A fitted model's guesses (not first-principles results):

With ML-r²SCAN+rVV10, we obtain for C8H11ClN4S in R3 a hole effective mass mp* of 12 m_e.